Estimates for ideal, clean interfaces

- B2 TbMg(111) deposited on orthorhombic YAlO3(110): estimated r2SCAN+rVV10 (remark: this method failed a lab check: work of separation) work of separation 2 J/m²
- hexagonal MoS2(0001) deposited on cubic AgCl(100): estimated r2SCAN+rVV10 work of separation 0.4 J/m²
- pyrochlore Bi2Ru2O7(100) deposited on bcc K(100): estimated r2SCAN+rVV10 work of separation 2 J/m²
- Fm-3m TaN(100) on Fm-3m NaCl(100): estimated r2SCAN+rVV10 (remark: this method failed a lab check: work of separation) work of separation 0.4 J/m²